Surrogate-model predictions

Calculations on Pt (110) on Li2S (110) with surrogate r²SCAN+rVV10 (remark: this method failed a lab check: work of separation) yield a work of separation of 2.06 J/m².
Calculations on Co2MnSi (111) on ScAl3 (111) with surrogate r²SCAN+rVV10 yield a work of separation of 3.73 J/m².
With surrogate r²SCAN+rVV10, we obtain for ScSb (100) on hexagonal CdS (10-10) (remark: this method failed a lab check: work of separation) a work of separation of 0.66 J/m².
Calculations on ScRh3 (100) on Cu6Sn5 (001) with surrogate r²SCAN+rVV10 yield a work of separation of 3.61 J/m².
With surrogate r²SCAN+rVV10, we obtain for Ag2F (01-11) on AlGaAs2 (100) [zincblende (110)] (remark: this method failed a lab check: work of separation) a work of separation of 1.47 J/m².
With surrogate r²SCAN+rVV10, we obtain for TbZn (110) on SrGeTeO6 (0001) (remark: this method failed a lab check: work of separation) a work of separation of 2.05 J/m².
Calculations on 4H SiC(10-10) on I4/mmm Ca4As2O(001) with surrogate r²SCAN+rVV10 yield a work of separation of 1.26 J/m².
Calculations on Fm-3m Au(100) on Pnma YF3(010) with surrogate r²SCAN+rVV10 (remark: this method failed a lab check: work of separation) yield a work of separation of 0.38 J/m².
With surrogate r²SCAN+rVV10, we obtain for NbB2 (0001) on CoSi2 (111) a work of separation of 4.53 J/m².
Calculations on Ru (0001) on MoP (10-11) with surrogate r²SCAN+rVV10 yield a work of separation of 4.57 J/m².
Calculations on P63/mmc Mg(0001) on R-3m Bi2Te3(0001) with surrogate r²SCAN+rVV10 (remark: this method failed a lab check: work of separation) yield a work of separation of 0.57 J/m².
Calculations on K (110) on top of NbC (110) with surrogate r²SCAN+rVV10 (remark: this method has passed no lab check, and failed one on pairs that react) yield a work of separation of 1.15 J/m².
Calculations on Pt2Ge (10-10) on NiSi2 (110) with surrogate r²SCAN+rVV10 yield a work of separation of 3.01 J/m².
Calculations on Ni3C (10-14) on BeO (10-10) with surrogate r²SCAN+rVV10 (remark: this method failed a lab check: work of separation) yield a work of separation of 1.53 J/m².
With surrogate r²SCAN+rVV10, we obtain for Pd4S (001) on Li3P (0001) (remark: this method failed a lab check: work of separation) a work of separation of 2.11 J/m².
Calculations on BaPd (010) on Sr3V2O8 (0001) with surrogate r²SCAN+rVV10 (remark: this method failed a lab check: work of separation) yield a work of separation of 0.88 J/m².
With surrogate r²SCAN+rVV10, we obtain for LaSe (100) on TlCl (100) (remark: this method failed a lab check: work of separation) a work of separation of 0.56 J/m².
Calculations on Im-3m K(111) on Fm-3m Pd(100) with surrogate r²SCAN+rVV10 yield a work of separation of 1.54 J/m².
Calculations on IrSi (010) on TaNi3 (100) with surrogate r²SCAN+rVV10 yield a work of separation of 4.25 J/m².
With surrogate r²SCAN+rVV10, we obtain for TaRu (101) on Ru5Si3 (010) a work of separation of 4.71 J/m².
With surrogate r²SCAN+rVV10, we obtain for YB2 (10-11) on RbCl (100) (remark: this method failed a lab check: work of separation) a work of separation of 0.43 J/m².
Calculations on CaAgAs (10-10) on KInTe2 (100) with surrogate r²SCAN+rVV10 yield a work of separation of 0.85 J/m².
Calculations on Mo2N (001) on Sb2Te3 (0001) with surrogate r²SCAN+rVV10 (remark: this method failed a lab check: work of separation) yield a work of separation of 1.64 J/m².
Calculations on Pd5B2 (100) on LuPd (111) with surrogate r²SCAN+rVV10 yield a work of separation of 3.81 J/m².